# Output of a DFT surrogate for materials that may not exist (not simulated directly)

ML-r2SCAN+rVV10 predicts that amorphous Zn₁₇.₁In₁₅.₇Mg₁₃.₄O₅₃.₉ (remark: a learned potential made the glass) has a formation energy of -2.0 eV/atom.